CdWSe4 (P2/c) was studied in ML-r²SCAN, where its elastic modulus (E) equals 37.6 GPa.
Within ML-r²SCAN+U shifted to the HSE06 gap, O$_{21}$Pb$_8$PdSi$_6$ (R-3c) is found to have a threshold energy for direct absorption of 1 per micrometer of 3.79 eV.
barium yttrium aluminum sulfide (Ba$_2$YAlS$_5$) (Cmc2$_1$) was studied in ML-r²SCAN+rVV10 and r²SCAN, where its largest piezoelectric shear constant d equals 7.6 pC/N.
Pu2ZnS (Cmcm) was studied in ML-r²SCAN, where its imaginary relative permittivity (2nk) at 633 nm equals 15.9.
tin aluminum selenide (Sn$_4$AlSe$_2$) (Cmcm) was studied in ML-r²SCAN+rVV10, where its interband ε$_2$ at 5 eV equals 6.74.
IrCo$_2$Rh intermetallic (I-4m2) was studied in ML-r²SCAN, where its mean imaginary dielectric constant ε₂ due to interband transitions at wavelengths of 800 to 2500 nm equals 67.7.
Within ML-r²SCAN+rVV10 with HSE06 band edges, R-3m KYS2(10-14) on I4/mmm Rb2HgS2(101) is found to have a conduction-band edge of the film above that of the substrate of 0.59 eV.
Within ML-r²SCAN, Ca3Al3Ga4Cu3Pd3 (Pmmm) is found to have a stiffness coefficient c$_{44}$ of 49.7 GPa.
Within ML-r²SCAN, NiIrZr6 (I-4) is found to have a spectral reflectance R(λ) at 450 nm of 54.9 %.
Within ML-r²SCAN, barium nickel arsenide (Ba$_{12}$NiAs$_7$) (R-3) is found to have a density of states at the Fermi energy of 0.222 per eV per atom.
Am$_2$CGeN$_2$O$_4$ (C2) was studied in ML-r²SCANh, of the electrons alone, at long wavelengths, where its double refraction equals 0.221.
zinc iron aluminum oxide (Zn$_4$FeAlO$_7$) (P2/m) was studied in ML-r²SCAN+U and HSE06, where its intensity of the strongest IR band equals 1648 km/mol.
A neutral Sc vacancy in ScIr2Sb2 (P4/nmm) was studied in ML-r²SCAN, where its change in total cell magnetization due to one vacancy equals -0.002 Bohr magnetons.
strontium hafnium niobium oxide (SrHfNb$_2$O$_6$) (P1) was studied in ML-r²SCAN+U, where its stiffness coefficient c$_{33}$ equals 266 GPa.
Within ML-r²SCAN+rVV10 with HSE06 band edges, CuGaS$_2$(101) covered by HfGeTe$_4$(010) is found to have a conduction-band edge of the film above that of the substrate of -0.85 eV.
N$_2$SSr$_2$ (P4$_2$/mmc) (at 300 K) was studied in ML-r²SCAN, where its median group speed of heat-conducting phonon modes equals 2.53 km/s.